Surrogate-model predictions

4H-SiC, nearest-neighbor pair of substitutional sulfur on the silicon sublattice and a germanium atom occupying a silicon site / ML-HSE06 (remark: shallow levels aren't counted) / (+2/+1) level measured from the valence band maximum: 1.93 eV